1. NaMgCrF6 (sodium magnesium chromium fluoride) [P-31c, No. 163], at T = 300 K: ML-r2SCAN+U frequency at 50% cumulative lattice thermal conductivity 64.6 cm-1